Machine-learning estimates, not calculations

Compound  Theory  Remark  Work of interfacial separation [J/m²]
cubic Nb3Ge(110)/columbite CaNb2O6(010) interface  ML-predicted r2SCAN+rVV10  this method failed a lab check: work of separation  1.93
hexagonal Na3Sb(0001)/γ-AgI(100) interface  ML-predicted r2SCAN+rVV10  -  0.65
F-43m GaAs(110) on R-3m CaGa2As2(11-20)  ML-predicted r2SCAN+rVV10  -  0.85
hexagonal Ta3AlC2(0001)/cubic ZnSe(111)A interface  ML-predicted r2SCAN+rVV10  this method failed a lab check: work of separation  2
cubic ScS(100)/fergusonite GdNbO4(010) interface  ML-predicted r2SCAN+rVV10  this method failed a lab check: work of separation  1.67
fcc Cu(111)/tetragonal TiAl(101) interface  ML-predicted r2SCAN+rVV10  -  3.53
B2 HoRh(111)/antiperovskite Ti3InN(100) interface  ML-predicted r2SCAN+rVV10  -  3.56
B2 ErMg(100)/cubic LuPd(100) interface  ML-predicted r2SCAN+rVV10  -  2.88